Formula	Symmetry	Case	Theory	Remark	Result
GaP	P6_3mc, #186	Sb at the P position, at the allowed chemical potentials that minimize its formation energy	ML-r2SCAN with HSE06 band edges	further charges may be stable	formation energy with Fermi level in mid gap 0.55 eV
junction between AlGaAs (Al content 87.5%) and Ge, pseudomorphic on GaP(001)	-	-	ML-HSE06 + SOC	this method failed a lab check	hole barrier from the first layer into the second -1.20 eV